ML estimates for real and hypothetical materials (not first-principles results)

When a film of BaZnO$_{2}$(0001) on AlGa$_{3}$N$_{4}$(010) [wurtzite (11-20)] is calculated with ML-r2SCAN+rVV10 with HSE06 band edges, the valence band offset E$_{v}$(BaZnO$_{2}$) − E$_{v}$(AlGa$_{3}$N$_{4}$) is -0.45 eV. When a film of Li$_{3}$Sb(110) on OsAl$_{2}$(110) is calculated with ML-r2SCAN+rVV10 with HSE06 band edges, the valence band offset E$_{v}$(Li$_{3}$Sb) − E$_{v}$(OsAl$_{2}$) is -0.25 eV. We ran ML-r2SCAN+rVV10 with HSE06 band edges on P21/c Ag2SiS3(001) on I41/a SrMoO4(001) and found that its valence band offset E$_{v}$(Ag$_{2}$SiS$_{3}$) − E$_{v}$(SrMoO$_{4}$) is 2.57 eV. When a film of Lu$_{2}$Si$_{2}$O$_{7}$(110) on HgI$_{2}$(001) is calculated with ML-r2SCAN+rVV10 with HSE06 band edges, the valence band offset E$_{v}$(Lu$_{2}$Si$_{2}$O$_{7}$) − E$_{v}$(HgI$_{2}$) is -1.53 eV. When Pnma CaTiO3(010) on P-4m2 InGaAs2(100) [zincblende (110)] is calculated with ML-r2SCAN+rVV10 with HSE06 band edges, the valence band offset E$_{v}$(CaTiO$_{3}$) − E$_{v}$(InGaAs$_{2}$) is -3.03 eV. We ran ML-r2SCAN+rVV10 with HSE06 band edges on a rhombohedral Bi₂Se₃(0001)/rhombohedral BaSnF₆(112̄0) heterostructure and found that its valence band offset E$_{v}$(Bi$_{2}$Se$_{3}$) − E$_{v}$(BaSnF$_{6}$) is 5.18 eV. When a film of B$_{6}$O(01$\bar{1}$2) on La$_{4}$O$_{4}$Se$_{3}$(110) is calculated with ML-r2SCAN+rVV10 with HSE06 band edges, the valence band offset E$_{v}$(B$_{6}$O) − E$_{v}$(La$_{4}$O$_{4}$Se$_{3}$) is 0.09 eV. We ran ML-r2SCAN+rVV10 with HSE06 band edges on Ia-3 Sc2O3(110) on Fm-3m KI(110), fit 2 and found that its valence band offset E$_{v}$(Sc$_{2}$O$_{3}$) − E$_{v}$(KI) is -0.75 eV. We ran ML-r2SCAN+rVV10 with HSE06 band edges on a film of BaTe$_{3}$(100) on Ag$_{3}$PSe$_{4}$(010) and found that its valence band offset E$_{v}$(BaTe$_{3}$) − E$_{v}$(Ag$_{3}$PSe$_{4}$) is -0.14 eV. We ran ML-r2SCAN+rVV10 with HSE06 band edges on a film of cubic CdS(110) on Cu$_{3}$NbSe$_{4}$(110) and found that its valence band offset E$_{v}$(CdS) − E$_{v}$(Cu$_{3}$NbSe$_{4}$) is -1.02 eV. When a film of CsH(100) on LaCuOSe(102) is calculated with ML-r2SCAN+rVV10 with HSE06 band edges, the valence band offset E$_{v}$(CsH) − E$_{v}$(LaCuOSe) is -0.93 eV. When a film of Ca$_{4}$Sb$_{2}$O(001) on WSe$_{2}$(0001) is calculated with ML-r2SCAN+rVV10 with HSE06 band edges, the valence band offset E$_{v}$(Ca$_{4}$Sb$_{2}$O) − E$_{v}$(WSe$_{2}$) is 0.97 eV. We ran ML-r2SCAN+rVV10 with HSE06 band edges on a film of trigonal GeO$_{2}$(10$\bar{1}$0) on cubic CdS(110) and found that its valence band offset E$_{v}$(GeO$_{2}$) − E$_{v}$(CdS) is -2.09 eV. When a film of PbZrO$_{3}$(001) on BaO(100), coincidence cell 2 is calculated with ML-r2SCAN+rVV10 with HSE06 band edges, the valence band offset E$_{v}$(PbZrO$_{3}$) − E$_{v}$(BaO) is 0.04 eV. When a film of MgB$_{7}$(001) on MnPS$_{3}$(001) is calculated with ML-r2SCAN+rVV10 with HSE06 band edges, the valence band offset E$_{v}$(MgB$_{7}$) − E$_{v}$(MnPS$_{3}$) is 0.85 eV. When a film of BaAu$_{2}$P$_{4}$(001) on La$_{2}$Zr$_{2}$O$_{7}$(110) is calculated with ML-r2SCAN+rVV10 with HSE06 band edges, the valence band offset E$_{v}$(BaAu$_{2}$P$_{4}$) − E$_{v}$(La$_{2}$Zr$_{2}$O$_{7}$) is 3.01 eV.